At the ML-r²SCAN level, a Sn3Ta/amorphous zirconia stack, with 4.5 O/nm² at the interface (remark: a learned potential made the glass; this method failed a lab check) shows an effective work function (EWF) of 4.33 eV.